Properties predicted by machine learning for real and hypothetical materials (not simulated directly).

[ML-r2SCAN+rVV10 shifted to the HSE06 gap] NaBrO2 [P42/ncm]: onset of direct absorption at 10 per μm = 5.31 eV
[ML-r2SCAN+rVV10 shifted to the HSE06 gap] C22H24N2NiO8 [P-1]: onset of direct absorption at 10 per μm = 4.53 eV
[ML-r2SCAN+rVV10 shifted to the HSE06 gap] Cu1 Ga1 In1 P1 Se2 [Imm2]: onset of direct absorption at 10 per μm = 2.29 eV
[ML-r2SCAN+rVV10 shifted to the HSE06 gap] As4 Ba5 Bi2 Mg4 [P1]: onset of direct absorption at 10 per μm = 2.05 eV
[ML-r2SCAN shifted to the HSE06 gap] Al1 Cu1 Hf1 Se3 [Cmcm]: onset of direct absorption at 10 per μm = 1.99 eV
[ML-r2SCAN shifted to the HSE06 gap with spin–orbit coupling] Bi2 O5 Sn1 [Pnma]: onset of direct absorption at 10 per μm = 3.46 eV
[ML-r2SCAN+rVV10 shifted to the HSE06 gap] C12H20Cl2N2ONi [P-1]: onset of direct absorption at 10 per μm = 5.63 eV
[ML-r2SCAN shifted to the HSE06 gap] C6H12N2O4Pd [P-1]: onset of direct absorption at 10 per μm = 5.62 eV
[ML-r2SCAN shifted to the HSE06 gap] Ca2 Co1 O4 [Pc]: onset of direct absorption at 10 per μm = 2.72 eV
[ML-r2SCAN+rVV10 shifted to the HSE06 gap] Ba1 Ca2 O1 Sn2 Te4 [Pmc21]: onset of direct absorption at 10 per μm = 1.60 eV
[ML-r2SCAN shifted to the HSE06 gap] Al1 Ca4 Nb1 O8 [P21/c]: onset of direct absorption at 10 per μm = 5.29 eV
[ML-r2SCAN shifted to the HSE06 gap] Ba1 S3 Zr1 [P63/mmc]: onset of direct absorption at 10 per μm = 2.11 eV